Mg7CuO8 (space group P4/mmm), (001) surface, from the bulk band edges; ML-r²SCAN+U; electron affinity (EA): 2.80 eV
Au<sub>2</sub>InSc<sub>2</sub> (space group P6<sub>3</sub>/mmc, hexagonal); ML-r²SCAN; elastic modulus c<sub>44</sub>: 42.8 GPa